Estimates, from a fitted model

Columns: ML-estimated bandgap [eV]; ML-estimated thermal expansion coefficient [ppm/K]; ML-estimated high-frequency dielectric constant; ML-estimated thermal conductivity λ [W/(m K)]; ML-estimated Debye temperature Θ_D [kelvins]
CdTe₀.₉₂Cu₀.₀₈ 1.4 7.3 7.6 1.80 163
RbSr4B10HO18F2 6.7 15 2.55 1.78 471
Cr6SbSe8 0.8 11 11.9 2.01 258
Ba0.15Mg0.85S 4.0 14 4.78 2.35 402
Sr₃Ge(SbS₄)₂ 1.9 15 6.0 0.78 245
As₂S₂.₃Se₀.₇ 2.2 26 7.3 1.39 193
I₂O 1.4 33 8.0 1.43 135
Ag₂Se₀.₈S₀.₂ 0.45 21 10.0 0.261 152
Sr₂Ta₇HO₁₄ 1.0 8 6.6 3.86 399
lithium manganese cadmium arsenide LiMn₀.₁Cd₀.₉As 0.66 17 11.0 2.76 271
rubidium potassium manganese bromide Rb₂.₉₄K₀.₀₆Mn₂Br₇ 4.3 31 3.06 0.79 148
GeSe0.8Te0.2 0.75 15 28.7 0.87 216
Pr₅P₂O₁₀Br 4.4 12 3.86 1.64 347
Y₄Sn(SeS)₄ 1.6 12 7.0 1.05 260
ordered Cd₀.₅Zn₀.₅SiAs₂ 1.7 6.2 10.6 4.57 309
barium manganese oxide Ba₃Mn₂O₇ 1.7 11 4.67 1.60 372